Approximate values from a learned model (not first-principles results).

Calculations on a-Ta<sub>2</sub>O<sub>5</sub>-Y<sub>2</sub>O<sub>3</sub>-MgO-TiO<sub>2</sub> (molar ratio 41.9:19.4:27.4:11.3) with ML-HSE06 (remark: a learned potential made the glass) yield an estimated gap with tail states of 4.68 eV.

With ML-HSE06, we obtain for a-Se<sub>78</sub>Ni<sub>10</sub>Ge<sub>8</sub>As<sub>4</sub> (remark: a learned potential made the glass) an estimated gap without tail states of 2.21 eV.

Calculations on a-GeO<sub>2</sub>-Ta<sub>2</sub>O<sub>5</sub> (molar ratio 78:22) with ML-r²SCAN (remark: a learned potential made the glass) yield an estimated gap with tail states of 3.87 eV.

Calculations on a-Si<sub>0.56</sub>La<sub>0.44</sub>O<sub>1.23</sub>N<sub>0.37</sub> with ML-r²SCAN (remark: a learned potential made the glass) yield an estimated gap with tail states of 3.43 eV.

Calculations on a-TiO<sub>2</sub>-SrO-SiO<sub>2</sub> (molar ratio 43:29:28) with ML-HSE06 (remark: a learned potential made the glass) yield an estimated gap with tail states of 4.51 eV.

Calculations on a-Se<sub>78</sub>Ge<sub>22</sub> with ML-r2SCAN+D3 (remark: a learned potential made the glass) yield an estimated gap without tail states of 1.77 eV.

Calculations on a-Al<sub>2</sub>O<sub>3</sub>-Ta<sub>2</sub>O<sub>5</sub>-SrO-TiO<sub>2</sub> (molar ratio 27.5:25.2:24.4:22.9) with ML-r²SCAN (remark: a learned potential made the glass) yield an estimated gap with tail states of 3.52 eV.

With ML-r²SCAN, we obtain for amorphous Y53Si47 oxynitride with 20% N (remark: a learned potential made the glass) an estimated gap with tail states of 3.68 eV.

With ML-HSE06, we obtain for a-S<sub>38</sub>Sb<sub>25</sub>Se<sub>21</sub>As<sub>16</sub> (remark: a learned potential made the glass) an estimated gap without tail states of 2.16 eV.

Calculations on amorphous Si46Sr35Al14Ti5 oxynitride with 34% N with ML-HSE06 (remark: a learned potential made the glass) yield an estimated gap with tail states of 3.72 eV.

With ML-HSE06, we obtain for a-Se<sub>47</sub>S<sub>28</sub>As<sub>25</sub> (remark: a learned potential made the glass) an estimated gap without tail states of 2.36 eV.

Calculations on a-Se<sub>36</sub>As<sub>30</sub>Te<sub>25</sub>Ga<sub>9</sub> with ML-HSE06 (remark: a learned potential made the glass) yield an estimated gap without tail states of 1.69 eV.

With ML-HSE06, we obtain for amorphous Al33Si27La27Mg13 oxide (remark: a learned potential made the glass) an estimated gap with tail states of 5.49 eV.

Calculations on a-Si<sub>49</sub>Se<sub>42</sub>Ge<sub>9</sub> with ML-HSE06 (remark: a learned potential made the glass) yield an estimated gap without tail states of 2.15 eV.

Calculations on amorphous Si92La8 oxynitride with 18% N with ML-HSE06 (remark: a learned potential made the glass) yield an estimated gap with tail states of 4.74 eV.

Calculations on a-S<sub>56</sub>Ge<sub>26</sub>Se<sub>14</sub>Ga<sub>4</sub> with ML-HSE06 (remark: a learned potential made the glass) yield an estimated gap without tail states of 2.80 eV.

Calculations on amorphous Ge11Sb14Si12Te51Se12 with ML-HSE06 (remark: a learned potential made the glass) yield an estimated gap without tail states of 1.57 eV.

Calculations on a-Al<sub>2</sub>O<sub>3</sub>-Ta<sub>2</sub>O<sub>5</sub>-SiO<sub>2</sub> (molar ratio 36.1:27.9:36.1) with ML-HSE06 (remark: a learned potential made the glass) yield an estimated gap with tail states of 4.93 eV.

Calculations on a-Si<sub>0.65</sub>Y<sub>0.35</sub>O<sub>1.03</sub>N<sub>0.53</sub> with ML-HSE06 (remark: a learned potential made the glass) yield an estimated gap with tail states of 4.50 eV.

Calculations on amorphous As15Si10Ge6Se69 with ML-r2SCAN+D3 (remark: a learned potential made the glass) yield an estimated gap without tail states of 1.87 eV.

Calculations on a-Si<sub>0.81</sub>Sc<sub>0.19</sub>O<sub>1.2</sub>N<sub>0.47</sub> with ML-HSE06 (remark: a learned potential made the glass) yield an estimated gap with tail states of 4.39 eV.

With ML-HSE06, we obtain for amorphous As77Sr13Al10 oxynitride with 19% N (remark: a learned potential made the glass) an estimated gap with tail states of 3.68 eV.

With ML-HSE06, we obtain for a-Si<sub>0.73</sub>Sc<sub>0.27</sub>O<sub>1.43</sub>N<sub>0.29</sub> (remark: a learned potential made the glass) an estimated gap with tail states of 4.59 eV.

With ML-HSE06, we obtain for a-SiO<sub>2</sub>-Y<sub>2</sub>O<sub>3</sub>-Al<sub>2</sub>O<sub>3</sub> (molar ratio 82.4:10.6:7.1) (remark: a learned potential made the glass) an estimated gap with tail states of 5.89 eV.

Calculations on a-S<sub>36</sub>Ge<sub>27</sub>Te<sub>22</sub>As<sub>15</sub> with ML-r2SCAN+D3 (remark: a learned potential made the glass) yield an estimated gap without tail states of 1.40 eV.

With ML-HSE06, we obtain for a-Se<sub>47</sub>As<sub>43</sub>Si<sub>10</sub> (remark: a learned potential made the glass) an estimated gap without tail states of 2.23 eV.

Calculations on a-SiO<sub>2</sub>-TiO<sub>2</sub>-Al<sub>2</sub>O<sub>3</sub> (molar ratio 66.7:29.2:4.2) with ML-HSE06 (remark: a learned potential made the glass) yield an estimated gap with tail states of 4.65 eV.

Calculations on a-Si<sub>0.9</sub>Y<sub>0.1</sub>ON<sub>0.64</sub> with ML-r²SCAN (remark: a learned potential made the glass) yield an estimated gap with tail states of 3.50 eV.

With ML-r²SCAN, we obtain for amorphous Si73Sr22Al5 oxide (remark: a learned potential made the glass) an estimated gap with tail states of 4.37 eV.

Calculations on a-SiO<sub>2</sub>-Al<sub>2</sub>O<sub>3</sub>-Y<sub>2</sub>O<sub>3</sub> (molar ratio 65.8:28.9:5.4) with ML-r²SCAN (remark: a learned potential made the glass) yield an estimated gap with tail states of 4.57 eV.

With ML-r²SCAN, we obtain for amorphous Si41Mg39Y20 oxynitride with 7% N (remark: a learned potential made the glass) an estimated gap with tail states of 3.85 eV.

With ML-HSE06, we obtain for a-As<sub>34</sub>Te<sub>28</sub>Si<sub>19</sub>S<sub>13</sub>Ga<sub>6</sub> (remark: a learned potential made the glass) an estimated gap without tail states of 1.78 eV.